Rough figures, taken from calculations and perturbed at random.

Q: What is the approximate r2SCAN meta-GGA Eb for Sc_Si[0] + Ti_Si[0] ⇌ (Sc_Si-Ti_Si)[0] (positive = bound) for Sc on Si's site next to Ti on Si's site in 4H-SiC (P63mc)? A: -0.13 eV.
With approximate r²SCAN (Ansatz, on VASP's structure), the E_seg (bulk → site) for B substituting for Si in atomic plane 3 of the interface between amorphous Ti₀.₆₂(Si,Ge)0.38 and Si₀.₅Ge₀.₅ (site 1, coordinated by 2 Ge and 2 Si, sample 1) is about 0.01 eV.
Evaluating the partition energy in In₀.₅Al₀.₅As relative to In₀.₅Ga₀.₅As for Mn_Al, Mn_Ga or Mn_In at the In₀.₅Al₀.₅As/In₀.₅Ga₀.₅As(001) interface (1.44×10¹⁴ per cm²) with approximate HSE06 hybrid DFT gives 0.03 eV.
The value we adopt for the approximate r2SCAN meta-GGA trap level Et − Ev (-/0) of a complex of a substitutional carbon impurity at the boron site and a substitutional carbon impurity at the nitrogen site (C_B–C_N) in hexagonal boron nitride is about 4.55 eV.
For La-doped Pd at 800 K, we find the approximate r2SCAN meta-GGA ΔG_seg at grain boundaries to be -0.8 eV.
Property: valence band lineup (Ba₂PbO₄ measured from AlP); system: I4/mmm Ba2PbO4(110) on F-43m AlP(110); approximate r²SCAN+rVV10 with HSE06 band edges value: -2.0 eV.
Approximate HSE06 hybrid DFT trap level Et − Ev (2-/-) for a complex of a substitutional lanthanum impurity at the zirconium site and an oxygen vacancy (La_Zr–V_O) in zircon (ZrSiO₄): about 6.6 eV.
For the Eb for neutral pair from neutral constituents (positive = bound) of a complex of a substitutional arsenic impurity at the silicon site and a carbon self-interstitial (As_Si–Cᵢ) in 4H-silicon carbide, approximate HSE06 hybrid DFT yields about 1.53 eV.
For a system consisting of a complex of nitrogen on a lattice site and a fluorine interstitial defect (N_Si–Fᵢ) in silicon, the approximate HSE06 hybrid DFT Eb for EF at midgap (positive = bound) is about 1.4 eV.
With exchange and correlation described by approximate r²SCAN+rVV10 with HSE06 band edges, the conduction band lineup (PtS₂ measured from MoSTe) for 1L-PtS₂/1L-MoSTe is -0.96 eV.
Within approximate HSE06 hybrid DFT, the Eb for neutral pair from neutral constituents (positive = bound) for a complex of a substitutional fluorine impurity at the oxygen site and a hydrogen interstitial defect (F_O–Hᵢ) in rhombohedral LAO (R3̄c, no. 167) comes to about 3.48 eV.
In the case of a Σ3 twist (110) grain boundary in Cu with S in hole 1, the mean segregation energy ΔE_seg per point defect from approximate r2SCAN meta-GGA is about -0.5 eV.
Method: approximate r2SCAN meta-GGA; property: lowest obtained energy ΔE_min at 4.36 Å defect spacing and charge -1, measured from the closest-pair configuration; structure: N on O's site next to Sn on Hf's site in monoclinic HfO2 (P21/c); value: about 0.14 eV.
Result for Geᵢ diffusion in IGZO (P2/m, no. 10, ordered crystalline, charge state +2), approximate r2SCAN meta-GGA level, upper bound on the 3D migration barrier: 4.18 eV.
Turning to a substitutional Sc impurity (Al or Ga site) at the Al₀.₂₅Ga₀.₇₅As/GaAs(001) interface (1.56×10¹⁴ per cm²), the approximate HSE06 hybrid DFT energy difference ΔE (Ga site in the bulk-like region of GaAs minus main interfacial site) amounts to 0.1 eV.
